Estimated by a model fitted to DFT

When Cd on B's site next to F on N's site in bulk hexagonal BN is calculated with estimated HSE06, the binding energy (positive if they attract) (Cd_B(-1) + F_N(+1) → Cd_B–F_N(0)) is 3.55 eV. We ran estimated HSE06 on the N-on-O substitution adjacent to an extra Co atom between lattice sites in anatase TiO2 (space group I41/amd) and found that its binding energy for all-neutral constituents is 2.22 eV. When Be on the Zn sublattice adjacent to one F atom in an interstitial position in zinc-blende ZnSe is calculated with ML-estimated HSE06, the binding energy associated with Be_Zn(0) + F_i(0) → Be_Zn–F_i(0) is 0.26 eV. When Be on Ga's site next to Te on O's site in InGaZnO4 (space group P2/m) (an ordered alloy) is calculated with surrogate HSE06, the binding energy of the complex formed via Be_Ga(0) + Te_O(+4) → Be_Ga–Te_O(+4) is 2.73 eV.